Estimates for ideal, clean interfaces

- R-3c IrF3(01-12) on P-1 HfZrO4(001) [baddeleyite (001)]: surrogate r²SCAN+rVV10 interfacial work of separation 2.58 J m-2
- orthorhombic RuB2(110) on tetragonal CoSn2(100): surrogate r²SCAN+rVV10 interfacial work of separation 1.81 J m-2
- monoclinic HfTe3(001) on hexagonal Zr5Si3(10-11): surrogate r²SCAN+rVV10 interfacial work of separation 2.2 J m-2
- tetragonal Ti4O5(100) on face-centered cubic Ag(100): surrogate r²SCAN+rVV10 interfacial work of separation 1.55 J m-2